Values estimated by a neural network for known or invented materials (not simulated directly).

We ran ML-r2SCAN on the (3 1 0) surface of copper iron nitride (CuFe4N4) [No. 87] and found that its E_surf is 1.09 J m-2. When potassium silver chromium oxide (K3AgCr2O8) [No. 2] is calculated with ML-r2SCAN, without spin-orbit coupling, over all directions, the conduction-band effective mass is 10.4 m0. We ran ML-r2SCAN+rVV10 with HSE06 band edges on monolayer WSi2N4 on Mo(100) (remark: this method failed a lab check) and found that its Schottky barrier height for electrons is 0.28 eV. We ran ML-r2SCAN on the (0 1 0) surface of cadmium hafnium oxide (Cd3Hf2O7) [No. 36] and found that its E_surf is 1.20 J m-2. When gadolinium vanadium silicide (GdVSi4) [No. 191] is calculated with ML-r2SCAN, the estimated bandgap energy is 0.00 eV. When AlxGa1−xAs (x = 0.875)/Ge on a (001) Si substrate is calculated with ML-HSE06 with spin–orbit coupling (remark: this method failed a lab check), the valence-band edge of Al0.875Ga0.125As above that of Ge is -1.16 eV. We ran ML-r2SCAN on K(H3PO4)(H2PO4) [No. 14] and found that its mh is 23.0 m0. When HfO1.22N0.52/Ga2AsP is calculated with ML-r2SCAN with hybrid band edges (remark: a learned potential made the glass; this method failed a lab check), the conduction band offset (barrier for electrons) is 1.03 eV. We ran ML-r2SCAN+rVV10 on rubidium tantalum niobium oxide (RbTaNb2O8) [No. 13] and found that its estimated bandgap energy is 3.79 eV. When non-crystalline indium-germanium-antimony-selenium (21 at.% In, 12 at.% Ge, 9 at.% Sb and 58 at.% Se) is calculated with ML-r2SCAN (remark: a learned potential made the glass), the static dielectric constant is 20.0. When a Te vacancy in AsGa2Te3 [No. 12] is calculated with ML-DD-RSH-CAM (remark: further charges may be stable), the (0/-) thermodynamic transition level above the valence band edge is 0.83 eV. We ran ML-r2SCAN+rVV10 on thallium bismuth selenide (Tl3BiSe3) [No. 160] and found that its direction-averaged coefficient of linear thermal expansion (CLTE) at room temperature is 19.9 ppm/K. We ran ML-r2SCAN on amorphous SiO2/HfO2 with an oxide layer of 50% Mg and 50% P (remark: a learned potential made the glass; this method failed a lab check; the HfO2 is largely crystalline) and found that its gate threshold voltage shift is -0.319 V. When gallium scandium sulfide (GaScS3) [No. 9] is calculated with ML-r2SCAN, the elastic shear modulus is 18.5 GPa. When amorphous yttrium-hafnium-phosphorus (51 at.% Y, 14 at.% Hf and 35 at.% P) is calculated with ML-r2SCAN (remark: a learned potential made the glass; the modulus is about 15% above a fully relaxed glass's), the Young's modulus (Y) is 84 GPa. When N4H9Cl3Sn [No. 37] is calculated with ML-r2SCAN+rVV10, the mh is 3.2 m0.